Estimates from a network trained on simulations for known or invented materials (not simulated directly).

According to ML-r2SCAN, La₂ZnSi (space group P2₁/m) has a heat of formation of -0.6 eV atom⁻¹. At the ML-r2SCAN level, AlTi₄N₅ (space group I4/mmm) shows a heat of formation of -1.8 eV atom⁻¹. According to ML-HSE06+D3, Al₄InP₃Se₉S₆ (space group P1̄) has a heat of formation of -0.6 eV atom⁻¹. According to ML-r2SCAN, PuIn₂Ag₂Bi₇ (space group P4/mmm) has a heat of formation of -0.1 eV atom⁻¹. At the ML-r2SCAN+rVV10 level, NaTaOCl₄ (space group C2) shows a heat of formation of -2.1 eV atom⁻¹. According to ML-r2SCAN, ZrNiRhPt (space group Pmmm) has a heat of formation of -0.8 eV atom⁻¹. According to ML-r2SCAN+rVV10, Sn₅Pb₁₀O₆ (space group Pbcn) has a heat of formation of -0.7 eV atom⁻¹. At the ML-r2SCAN level, LaRuPO (space group P4/nmm) shows a heat of formation of -2.2 eV atom⁻¹.